monoclinic Ca6Si2TeSe (space group P21/c, No. 14)
functional: ML-r²SCAN+rVV10
K0: 38.8 GPa